Rough figures, taken from calculations and perturbed at random

Compound & Symmetry & System & Theory & Remark & Result \\
\hline
diamond cubic Si & Fd-3m & B on Si's site next to interstitial F & approximate HSE06 & - & binding energy (positive if they attract) (between neutral defects) 2.35 eV \\
α-quartz SiO2 & P3221 & Zr on Si's site next to a vacancy of Si & approximate HSE06 & Zr_Si–v_Si can rearrange into a lower defect & binding energy (positive if they attract) (Zr_Si(0) + v_Si(-1) → Zr_Si–v_Si(-1)) 4.12 eV \\
beta-gallium(III) oxide & No. 12 & oxygen vacancy paired with interstitial hydrogen (V_O–Hᵢ) & approximate HSE06 & the atom fills the vacancy & binding energy (positive if they attract) (between neutral defects) -0.07 eV \\
2H-WSe2 & P63/mmc & N on Se's site next to Re on W's site & approximate HSE06 & the donor level of Re_W is probably too deep & binding energy (positive if they attract) (N_Se(-1) + Re_W(+1) → N_Se–Re_W(0)) 0.6 eV \\
2H-molybdenum disulphide & No. 194 & carbon-for-sulfur substitution paired with a tantalum-for-molybdenum substitution (C_S–Ta_Mo) & approximate HSE06 & - & binding energy (positive if they attract) (C_S(0) + Ta_Mo(-1) → C_S–Ta_Mo(-1)) -0.52 eV \\
cubic Y2O3 & Ia-3 & Zr on Y's site next to Zr on Y's site & approximate HSE06 & - & binding energy (positive if they attract) (Zr_Y(-1) + Zr_Y(-1) → Zr_Y–Zr_Y(-2)) -0.17 eV \\
wurtzite AlN & P63mc & Zr on Al's site next to a vacancy of N & approximate HSE06 & - & binding energy (positive if they attract) (Zr_Al(-1) + v_N(-1) → Zr_Al–v_N(-2)) 3.9 eV \\
zincblende Si₀.₅Ge₀.₅ & - & boron-for-germanium substitution paired with an antimony-for-silicon substitution (B_Ge–Sb_Si), an ordered alloy & approximate HSE06 & - & binding energy (positive if they attract) (Fermi level at mid-gap) 0.54 eV \\
alpha-stannous oxide & - & potassium-for-tin substitution paired with an oxygen vacancy (K_Sn–V_O) & approximate HSE06 & - & binding energy (positive if they attract) (between neutral defects) 0.76 eV \\
theta-aluminum oxide & - & gallium-for-aluminum substitution paired with a nitrogen-for-oxygen substitution (Ga_Al–N_O) & approximate HSE06 & - & binding energy (positive if they attract) (between neutral defects) -0.02 eV \\
gallium(III) nitride (GaN) & - & manganese-for-gallium substitution paired with a phosphorus-for-nitrogen substitution (Mn_Ga–P_N) & approximate HSE06 & - & binding energy (positive if they attract) (Mn_Ga(0) + P_N(0) → Mn_Ga–P_N(0)) 0.49 eV \\
4H-silicon carbide & No. 186 & fluorine-for-carbon substitution paired with a nitrogen-for-carbon substitution (F_C–N_C) & approximate HSE06 & F_C–N_C(+4) may not be converged & binding energy (positive if they attract) (F_C(+3) + N_C(+1) → F_C–N_C(+4)) -0.83 eV \\
diamond (carbon) & - & substitutional aluminum impurity paired with a substitutional nitrogen impurity (Al_C–N_C) & approximate HSE06 & - & binding energy (positive if they attract) (Al_C(0) + N_C(+1) → Al_C–N_C(+1)) 2.74 eV \\
ordered Hf₀.₅Zr₀.₅O₂ & No. 7 & aluminum-for-zirconium substitution paired with a tantalum-for-hafnium substitution (Al_Zr–Ta_Hf), an ordered alloy & approximate HSE06 & - & binding energy (positive if they attract) (Fermi level at mid-gap) 0.26 eV \\
monoclinic hafnia & No. 14 & strontium-for-hafnium substitution paired with an yttrium-for-hafnium substitution (Sr_Hf–Y_Hf) & approximate HSE06 & - & binding energy (positive if they attract) (Sr_Hf(-2) + Y_Hf(-1) → Sr_Hf–Y_Hf(-3)) -0.24 eV \\
2H-tungsten disulphide & No. 194 & oxygen-for-sulfur substitution paired with interstitial hydrogen (O_S–Hᵢ) & approximate HSE06 & - & binding energy (positive if they attract) (between neutral defects) 0.56 eV \\
CaF2 & Fm-3m & vacancy of Ca next to a vacancy of F & approximate HSE06 & - & binding energy (positive if they attract) (v_Ca(-2) + v_F(0) → v_Ca–v_F(-2)) 0.08 eV \\
germanium (Ge) & - & substitutional bismuth impurity paired with a substitutional tin impurity (Bi_Ge–Sn_Ge) & approximate HSE06 & - & binding energy (positive if they attract) (Fermi level at the valence band's top) -0.01 eV \\
HfSiO4 & I41/amd & Si on Hf's site next to Y on Hf's site & approximate HSE06 & - & binding energy (positive if they attract) (Fermi level at the conduction band's bottom) -0.52 eV \\
cassiterite (stannic oxide) & - & aluminum-for-tin substitution paired with a nitrogen-for-oxygen substitution (Al_Sn–N_O) & approximate HSE06 & - & binding energy (positive if they attract) (Al_Sn(-1) + N_O(0) → Al_Sn–N_O(-1)) 0.03 eV \\
tetragonal STO & - & fluorine-for-oxygen substitution paired with a fluorine-for-oxygen substitution (F_O–F_O) & approximate HSE06 & sensitive to the host's soft mode; the perfect host can distort, which the reference lacks & binding energy (positive if they attract) (between neutral defects) -0.36 eV \\
β-silicon nitride & - & germanium-for-silicon substitution paired with a titanium-for-silicon substitution (Ge_Si–Ti_Si) & approximate HSE06 & - & binding energy (positive if they attract) (Ge_Si(0) + Ti_Si(-1) → Ge_Si–Ti_Si(-1)) -0.26 eV \\
zinc(II) oxide (ZnO) & - & fluorine-for-oxygen substitution paired with a fluorine-for-oxygen substitution (F_O–F_O) & approximate HSE06 & - & binding energy (positive if they attract) (Fermi level at the valence band's top) -0.3 eV \\
monoclinic zirconium dioxide & - & niobium-for-zirconium substitution paired with an oxygen interstitial (Nb_Zr–Oᵢ) & approximate HSE06 & - & binding energy (positive if they attract) (Nb_Zr(+1) + O_i(+1) → Nb_Zr–O_i(+2)) 0.18 eV \\